- Al$_2$Ga$_5$LuLa$_8$O$_{24}$ (P$\bar{1}$, triclinic): ML-DFT-r2SCAN ε$_∞$ (r2SCAN) 4.50
- bilayer Na2Pt(OH)6: ML-r2SCAN+rVV10 (remark: this method failed a lab check) work of separation W$_{sep}$ 0.620 J/m²
- FeRh5Al6 (Immm), (001) surface: ML-RPBE E$_{ad}$ of H using RPBE -0.29 eV
- two-layer SrFe$_2$O$_4$ slab: ML-r2SCAN+rVV10 (remark: this method failed a lab check) work of separation W$_{sep}$ 0.423 J/m²
- Cu$_3$Fe$_4$Zn$_2$NbO$_{12}$ (P2$_1$/m, monoclinic): ML-r2SCAN+U conduction-band effective mass 6.5 m0
- Fm-3m LaSe(100) on Fd-3m La2Sn2O7(100): ML-r2SCAN+rVV10 (remark: this method failed a lab check) W$_{sep}$ 2.27 J/m²
- Nb$_4$CoSr$_{23}$O$_{32}$ (Cm, monoclinic): ML-DFT-r2SCAN bulk modulus K 93 GPa
- C$_{12}$H$_{16}$N$_4$Cr (C2/c, monoclinic): ML-r2SCAN+rVV10 conduction-band effective mass 9.1 m0
- CsFeS$_2$O$_8$ (P$\bar{3}$, trigonal): ML-r2SCAN+U and HSE06 static relative permittivity 7.5
- Rh$_4$In$_3$Mo (I4/mmm, tetragonal): ML-DFT-r2SCAN Drude plasma energy ħΩ_p 3.52 eV
- In$_x$Ga$_{1-x}$As (x = 0.125)–aluminum antimonide heterointerface, pseudomorphic on In$_{0.25}$Al$_{0.75}$P(001): ML-HSE06 + SOC (remark: this method failed a lab check) valence band discontinuity ΔE$_v$ (positive if higher in In$_{0.125}$Ga$_{0.875}$As) -0.65 eV
- β-Lu0.25Ga1.75O3/β-Al1.25In0.25Ga0.5O3 on β-In0.25Ga1.75O3(001): an ML model of a dielectric-dependent hybrid + SOC (remark: this method failed a lab check) conduction band discontinuity ΔE$_c$ (positive if higher in β-Al$_{1.25}$In$_{0.25}$Ga$_{0.5}$O$_3$) 0.48 eV
- LaBiTe (Pnma), neutral Te vacancy, Te-rich: ML-r2SCAN+rVV10 formation enthalpy 3.49 eV
- ScGd$_3$O$_6$ (R$\bar{3}$, rhombohedral), (21$\bar{3}$4) facet, from the bulk band edges: ML-DFT-HSE06 ionization potential (IP) 5.88 eV
- PdAs2O4 (P42/mbc): ML-r2SCAN+U, with HSE06's ε∞ static relative permittivity 7.2
- AlGa$_3$As$_4$ (P$\bar{4}$3m, cubic), substitutional oxygen on the arsenic site: ML-DFT-HSE06 (remark: further charges may be stable) charge-state transition level (−1/0) referenced to the VBM 1.05 eV
- Si0.8125Ge0.1875/In0.3125Al0.25Ga0.4375As0.1875P0.8125 on GaAs(001): ML-HSE06 + SOC (remark: this method failed a lab check) conduction band discontinuity ΔE$_c$ (positive if higher in In$_{0.3125}$Al$_{0.25}$Ga$_{0.4375}$As$_{0.1875}$P$_{0.8125}$) 0.69 eV
- crystalline strontium gate electrode on amorphous alumina, interfacial oxygen 4.5 nm⁻²: ML-DFT-r2SCAN (remark: a learned potential made the glass) unrelaxed work of separation 2.53 J/m²
- In$_{0.25}$Ga$_{0.75}$As$_{0.875}$Sb$_{0.125}$–gallium arsenide heterointerface, pseudomorphic on GaAs(001): ML-HSE06 + SOC (remark: this method failed a lab check) valence band discontinuity ΔE$_v$ (positive if higher in In$_{0.25}$Ga$_{0.75}$As$_{0.875}$Sb$_{0.125}$) 0.33 eV
- amorphous As90Sr10 oxide: an ML model of a learned potential density 3.69 g/cm^3
- SnCaSbP (Cc, monoclinic), substitutional yttrium on the calcium site: ML-DFT-HSE06 (remark: further charges may be stable) charge-state transition level (0/+1) referenced to the VBM 1.06 eV
- Pd$_2$AuCd (P$\bar{1}$, triclinic): ML-DFT-HSE06 predicted band gap E$_g$ 0.00 eV
- PtSn$_2$ contact on silicon (110), with F segregation: ML-r2SCAN with HSE06 band edges (remark: this method failed a lab check) electron barrier height 0.62 eV
- Ge/In0.0625Al0.4375Ga0.5As on GaAs0.5625P0.4375(110): ML-HSE06 + SOC (remark: this method failed a lab check) valence band discontinuity ΔE$_v$ (positive if higher in Ge) 0.83 eV